A fitted model's guesses for possibly hypothetical materials (not first-principles results).

When Ca4Lu3F17 in R-3 is calculated with ML-hybrid DFT (HSE06), the formation energy is -3.92 eV/atom.